formula; functional; γ_int [J/m²]
TaB on In2AsP(001); ML-r2SCAN meta-GGA; 1.62
BP(001) covered by Gd3Si5; ML-r2SCAN meta-GGA; 0.65
4H-SiC(0001) covered by Ni2B; ML-r2SCAN meta-GGA; 1.71
c-BN(001) covered by YAg; ML-r2SCAN meta-GGA; 2.02
F-terminated diamond(001) covered by Ni2Si; ML-r2SCAN meta-GGA; -2.22
Si(110) covered by V3Pt, with segregated B; ML-r2SCAN meta-GGA; 0.42
HfGe on GaN(0001); ML-r2SCAN meta-GGA; 0.42
Si(110) covered by WC, with segregated Ag; ML-r2SCAN meta-GGA; 2.12
SiGe(110) covered by MoIr3; ML-r2SCAN meta-GGA; 0.48
ZnTe(001) covered by LaPt2; ML-r2SCAN meta-GGA; -0.03
V2AlC on 3C-SiC(110); ML-r2SCAN meta-GGA; 1.59
AlN(0001) covered by MoB; ML-r2SCAN meta-GGA; 3.04
Mg5Ga2 on 3C-SiC(001); ML-r2SCAN meta-GGA; 1.77
Ge(111) covered by HfAl3; ML-r2SCAN meta-GGA; 1.00
NbNi3 on CdS(000-1); ML-r2SCAN meta-GGA; 0.70
O-terminated diamond(111) covered by TiNi2Ga; ML-r2SCAN meta-GGA; -5.21